Surrogate-model predictions for real and hypothetical materials (not first-principles results):

ML-r2SCAN+rVV10 run on As2Te3(201) [C2/m]/Au(100) [Fm-3m] interface (remark: this method failed a lab check) finished: work of separation = 1.0 J/m2
ML-r2SCAN with HSE06's shift run on a-TiO2–ZrO2 (69 mol% TiO2, 31 mol% ZrO2) (remark: a learned potential made the glass; this method failed a lab check) finished: estimated Tauc-plot optical bandgap = 4.1 eV
ML-r²SCAN run on MgAu2In (space group Pm), neutral Au vacancy, Au-rich finished: energy of formation = 0.5 eV
ML-r²SCAN run on triclinic TaNbO4F2 (space group No. 2) finished: shear modulus G = 47 GPa
ML-r²SCAN run on trigonal SrCa3Al8Rh8Au8 (space group No. 162) finished: B0 = 98 GPa
ML-r²SCAN run on Zn66P34 metallic glass (at.%) (remark: a learned potential made the glass) finished: formation energy per atom (E_form) = 0.0 eV per atom
ML-r²SCAN run on monoclinic Mg5HgS6 (space group No. 12) finished: optical dielectric constant = 5.9
ML-r2SCAN+rVV10 with HSE06 band edges run on TiAl(110) [P4/mmm] contact to MgAl2C2(10-11) [P-3m1] (remark: this method failed a lab check) finished: n-SBH = 1.4 eV